At the ML-DFT (r2SCAN) level, the (111) facet of F5 Ga1 Na2 in Cmcm shows an ionization potential of 8.21 eV. At the ML-DFT (r2SCAN) level, the (001) facet of Ba3 S9 Se8 Y4 in Immm shows an ionization potential of 5.06 eV. At the ML-DFT (r2SCAN) level, the (001) facet of C5 Gd3 K1 O15 in P42/nbc shows an ionization potential of 5.70 eV. At the ML-r²SCAN+rVV10 level, the (0001) surface of BiCuP2Se6 in R-3 shows an ionization potential of 5.81 eV. According to ML-r²SCAN+U, the (121) surface of FeMoO3 in I-4 has an ionization potential of 4.94 eV. According to ML-r²SCAN+rVV10, the (001) facet of Ca1 Hf4 N6 in Cmcm has an ionization potential of 4.61 eV. At the ML-DFT (r2SCAN) level, the (100) facet of Ca2 Cu6 P4 Rb4 S13 in I-42m shows an ionization potential of 4.29 eV. According to ML-DFT (r2SCAN), the (21-31) facet of B3 O9 Sc1 Sr3 in R-3 has an ionization potential of 5.31 eV. At the ML-r²SCAN+rVV10 level, the (102) facet of Bi2 S7 Sn3 in P21/m shows an ionization potential of 5.12 eV. At the ML-r²SCAN+rVV10 level, the (011) facet of Cs6 Ge2 Si1 Sn3 Te12 in Immm shows an ionization potential of 3.92 eV. At the ML-DFT (r2SCAN) level, the (010) facet of ordered Na0.25Li0.75ScGeO4 in P21/c shows an ionization potential of 6.78 eV. According to ML-r²SCAN+rVV10, the (20-1) facet of Ca1 Hf2 Sn1 Te6 in C2/m has an ionization potential of 4.82 eV.